Estimates, from a fitted model

For each compound: ML-estimated index of refraction; ML-estimated volume per atom V₀ [Å³]; ML-estimated band gap [eV]; ML-estimated Youngs modulus [GPa]; ML-estimated enthalpy of formation [eV/atom]
CuEuS2 = 2.9 20.0 1.7 78 -1.5
Br2O5P4 = 1.8 20.4 4.2 21 -1.3
GeTl2O5 = 2.2 13.81 2.3 100 -1.2
Cs2GeTeF12 = 1.4 17.68 6.0 20 -2.6
ZnSr2Dy3GaO9 = 2.0 13.24 4.7 170 -3.2
Al0.45Ga0.55N = 2.2 10.98 4.4 300 -1.2
Rb4Sc2Ge3Se7 = 2.5 30.2 1.8 34 -1.2
Ag2Si0.98V0.02F6 = 1.5 13.34 4.4 31 -2.4
BaAl4O7 = 1.7 13.35 6.2 140 -3.5
Ba3Ga2Ge3O12 = 1.8 15.45 4.7 110 -2.6
B0.6SiN2.4 = 1.9 11.24 5.5 240 -1.0
Lu3In0.25Ga4.75O12 = 1.9 11.49 4.9 230 -2.9
CsAuC2N2 (R-3) = 1.7 25.8 3.9 17 0.00
KAgMnGe4O10 = 1.8 14.25 3.0 80 -1.9
Dy2Au5F21 = 1.6 15.27 3.3 31 -2.0
Na0.1Rb0.9BSiO4 = 1.6 12.77 7.3 110 -2.9